MnGa$_2$O$_5$ [Cc] was studied in ML-hybrid DFT (HSE06), where its estimated electronic band gap equals 3.2 eV.
Within ML-hybrid DFT (HSE06), Ga$_8$C$_3$Sb$_4$ [R$\bar{3}$m] is found to have an estimated electronic band gap of 0.0 eV.
Within ML-hybrid DFT (HSE06), GaSi$_{64}$ [R$\bar{3}$m] is found to have an estimated electronic band gap of 0.0 eV.
BaLi$_2$GeS$_5$ [Cmc2$_1$] was studied in ML-hybrid DFT (HSE06), where its estimated electronic band gap equals 2.2 eV.
Within ML-hybrid DFT (HSE06), As$_4$Br$_9$Cl$_3$ [P2$_1$/c] is found to have an estimated electronic band gap of 3.5 eV.
Within ML-hybrid DFT (HSE06), La9CoSb5As [P4/m] is found to have an estimated electronic band gap of 0.0 eV.
Ac3Ni2AlO9 [P-3m1] was studied in ML-hybrid DFT (HSE06), where its estimated electronic band gap equals 0.0 eV.
Cr$_3$Te$_2$S$_2$ [C2/m] was studied in ML-hybrid DFT (HSE06), where its estimated electronic band gap equals 0.0 eV.
Within ML-hybrid DFT (HSE06), HgBi$_2$Te$_2$S$_2$ [R$\bar{3}$m] is found to have an estimated electronic band gap of 0.9 eV.
TbNbO$_4$ [I4$_1$/amd] was studied in ML-hybrid DFT (HSE06) (remark: 4f levels left out), where its estimated electronic band gap equals 5.7 eV.
Within ML-hybrid DFT (HSE06), BaCa$_4$Ni$_7$O$_{20}$ [R$\bar{3}$m] is found to have an estimated electronic band gap of 2.3 eV.
Ni$_2$PIrSe$_2$ [P2$_1$3] was studied in ML-hybrid DFT (HSE06), where its estimated electronic band gap equals 0.2 eV.
CaPtCO$_5$ [Pbam] was studied in ML-hybrid DFT (HSE06), where its estimated electronic band gap equals 2.6 eV.
CaTiCuMnO$_6$ [Pc] was studied in ML-hybrid DFT (HSE06), where its estimated electronic band gap equals 2.4 eV.
Ag$_2$AlBSe$_4$ [I$\bar{4}$] was studied in an ML model of an optimally tuned hybrid with spin-orbit coupling, where its estimated electronic band gap equals 2.7 eV.
Within ML-hybrid DFT (HSE06), CaCu$_3$Si$_4$O$_{12}$ [Im$\bar{3}$] is found to have an estimated electronic band gap of 4.2 eV.
Within ML-hybrid DFT (HSE06), KLiFe2Si4O12 [C2/m] is found to have an estimated electronic band gap of 4.2 eV.
H$_{13}$C$_{11}$NO$_2$ [P2$_1$] was studied in ML-hybrid DFT (HSE06), where its estimated electronic band gap equals 4.5 eV.
Within ML-hybrid DFT (HSE06), YB3C3 [P2/c] is found to have an estimated electronic band gap of 0.4 eV.
LiVO$_3$·H$_2$O [P1] was studied in ML-hybrid DFT (HSE06), where its estimated electronic band gap equals 4.8 eV.
C$_{24}$H$_{26}$Cr [P$\bar{1}$] was studied in ML-hybrid DFT (HSE06), where its estimated electronic band gap equals 3.1 eV.
C$_{10}$H$_{12}$I$_4$N$_2$Pb [P2$_1$/c] was studied in ML-hybrid DFT (HSE06), where its estimated electronic band gap equals 2.5 eV.
Within ML-hybrid DFT (HSE06), Ba(BrO$_3$)$_2$ [C2/c] is found to have an estimated electronic band gap of 5.9 eV.
Within ML-hybrid DFT (HSE06), SrAg$_3$Se$_3$ [R$\bar{3}$] is found to have an estimated electronic band gap of 0.0 eV.